These calculated values have been blurred a little, so none is exact

The F interstitial in the +1 charge state in wurtzite BeO was studied in approximate HSE06 (remark: At the highest saddle the closed shell isn't the lowest electronic state), where its migration enthalpy (in all three dimensions) equals 2.93 eV. Ga occupying one Mg site next to Li at a site normally held by Mg in rock-salt MgO was studied in approximate HSE06, where its E(0/-2) − E_VBM equals 6.17 eV. Within approximate HSE06, the nearest-neighbour pair of P at a site normally held by Si and As occupying one Si site in quartz (SiO2) (space group P3221) (remark: the host may rearrange around As_Si–P_Si(0)) is found to have an energy of the +2/0 transition above the valence band top of 2.75 eV. Within approximate HSE06, a complex of Na in place of one Zn atom and a Li atom at an interstitial site in wurtzite ZnO (remark: a level of Na_Zn may be missing) is found to have an equilibrium binding energy at the valence band's top of 0.71 eV. Within approximate HSE06, the La_Zr-Y_Zr complex in monoclinic ZrO2 (space group P21/c) is found to have a neutral-state association energy of 0.35 eV. Within approximate HSE06, N on C's site next to Si on C's site in 4H-SiC is found to have a fixed-charge binding energy for N_C(+1) + Si_C(0) + 2 e⁻ → N_C–Si_C(-1) of 0.35 eV. Within approximate HSE06, the N vacancy next to a Si vacancy in beta-Si3N4 is found to have a 0/-1 charge-state transition energy above the VBM of 1.11 eV. The nearest-neighbour configuration of Fe on the Ga sublattice and Mg on the Ga sublattice in wurtzite GaN was studied in approximate HSE06, where its location of ε(0/-1) above the valence band edge equals 0.68 eV. Within approximate HSE06, the Zr_Al substitutional defect as a nearest neighbour of the Zn_Al substitutional defect in corundum (Al2O3) is found to have a binding energy (positive if they attract) (Zn_Al(0) + Zr_Al(+1) → Zn_Al–Zr_Al(+1)) of 0.73 eV. The interstitial S atom in the -2 charge state in hexagonal La2O3 was studied in approximate r2SCAN (remark: In r2SCAN a form with the displaced host atom further from the guest, or the host further rearranged, lies up to 1.2 eV below the lowest compact form; The lowest form's or the saddle's largest moves, in the smaller cell and then in HSE06, add up to over 0.8 Å, so HSE06's value is less sure), where its hopping barrier for long-range diffusion (within the (0 0 1) plane) equals 1.06 eV. Within approximate HSE06, interstitial F atoms with charge +1 in cubic BN (remark: r2SCAN's barrier changed by +0.38 eV from the smaller supercell to the larger, so it may not be converged in the cell's size) is found to have a migration energy (in all three dimensions) of 2.56 eV. Within approximate r2SCAN, interstitial Cu diffusion in TiO2 (space group I41/amd) (anatase, charge +2, unpaired electrons: 1) is found to have a migration enthalpy (in all three dimensions) of 0.9 eV. Substitutional Sn on the C site directly beside the As_C substitutional defect in C (space group Fd-3m) was studied in approximate HSE06 (remark: As_C–Sn_C(0) may not be converged), where its defect-pair binding energy for As_C(0) + Sn_C(0) → As_C–Sn_C(0) equals -2.24 eV. Within approximate HSE06, an O atom at an interstitial site beside Au in place of one Si atom in diamond cubic Si is found to have a ε(0/-1) − E_V of 1.09 eV. Within approximate HSE06, C on the O site in monoclinic HfO2 is found to have a +1/-2 ionization level above the VBM of 2.62 eV. Interstitial H atoms carrying total charge +1 in YF3 (orthorhombic) was studied in approximate r2SCAN, where its migration barrier (within the (0 1 0) plane) equals 0.47 eV. Within approximate HSE06, the 1NN complex of a single H interstitial with a single Si vacancy in zinc-blende SiGe (an ordered alloy) is found to have a defect-pair binding energy for v_Si(0) + H_i(+1) → v_Si–H_i(+1) of 1.61 eV. Within approximate r2SCAN, the Mg interstitial in charge state +2 in SrTiO3 (tetragonal) is found to have a kinetic barrier to long-range diffusion (in all three dimensions) of 0.45 eV. Within approximate HSE06, a complex of a vacancy on the indium site and a V_O vacancy in bixbyite In2O3 (remark: the host may rearrange around v_In–v_O(+2)) is found to have a +2/-1 thermodynamic level (from VBM) of 0.96 eV. The O_As substitutional defect with substitutional Mg on the Ga site as its nearest neighbour in zinc-blende GaAs was studied in approximate HSE06, where its -1/-2 thermodynamic level (from VBM) equals 0.72 eV. The N_S-Ta_W complex in 2H-WS2 (space group P63/mmc) was studied in approximate HSE06, where its binding energy in the neutral charge state equals -0.03 eV. H atom at an interstitial site in Cu (fcc) was studied in approximate r2SCAN, where its migration barrier (in all three dimensions) equals 0.05 eV. He atom at an interstitial site in W (bcc) was studied in approximate r2SCAN, where its long-range migration barrier (in all three dimensions) equals 0.38 eV. Within approximate HSE06, a complex of aluminum substituting for hafnium and an aluminum atom occupying a zirconium site in HfZrO4 (space group Pc) (an ordered alloy) (remark: the host may rearrange around Al_Hf–Al_Zr(0)) is found to have a position of the 0/-2 level above the VBM of 0.93 eV.